1. YTaO4 (space group P2/c), (010) surface: ML-r²SCAN VBM depth below vacuum 7.93 eV